| Crystal | Symmetry | Functional | Predicted E_gap [eV] |
|---|---|---|---|
| Zn₁₆Hg₈Ca₇SrSe₃₂ | P4̄2m, tetragonal | ML-HSEsol | 1.81 |